Machine-learning estimates for real and hypothetical materials:

With ML-HSE06 hybrid DFT, we obtain for FrI5Yb2 (No. 63) a predicted least direct gap of 2.93 eV.
With ML-r²SCAN+rVV10, we obtain for BaNbS2Se4Ta (No. 5) a predicted least direct gap of 0.98 eV.
Calculations on O10H12Br4CuN2 (Cmcm) with ML-HSE06 hybrid DFT yield a predicted least direct gap of 3.62 eV.
With ML-r²SCAN+U, we obtain for O8Ti3Zn2 (No. 186) a predicted least direct gap of 2.97 eV.
With ML-r²SCAN+U+rVV10, we obtain for Rb3PuNiCl9 (I4/mmm) a predicted least direct gap of 1.32 eV.
Calculations on Br2GeH24N10P2 (No. 15) with ML-HSE06 hybrid DFT yield a predicted least direct gap of 4.85 eV.
With ML-HSE06 hybrid DFT, we obtain for Bi2LiNaS4 (No. 59) a predicted least direct gap of 1.88 eV.
Calculations on B4K2S9Si (No. 62) with ML-HSE06 hybrid DFT yield a predicted least direct gap of 3.80 eV.
Calculations on F4OPdTl (No. 12) with ML-HSE06 hybrid DFT yield a predicted least direct gap of 1.92 eV.
Calculations on Br2Ca10Cl2F21Na5 (No. 12) with ML-r2SCAN meta-GGA yield a predicted least direct gap of 5.56 eV.
With ML-HSE06 hybrid DFT, we obtain for Ac4AsBa3CdH17 (No. 12) a predicted least direct gap of 2.50 eV.
Calculations on Cs9YZn2Ag2Br6F8 (R-3) with ML-HSE06 hybrid DFT yield a predicted least direct gap of 3.54 eV.
Calculations on SnV2Br6 (P-1) with ML-r²SCAN+rVV10 yield a predicted least direct gap of 1.77 eV.
With ML-GW (G0W0 from r²SCAN), we obtain for Bi4Te3Se3 (R3m) a predicted least direct gap of 0.72 eV.
With ML-r²SCAN+U, we obtain for BaFe3LaTe7 (No. 35) a predicted least direct gap of 0.79 eV.
Calculations on NpRbSe4 (No. 14) with ML-r2SCAN meta-GGA yield a predicted least direct gap of 0.74 eV.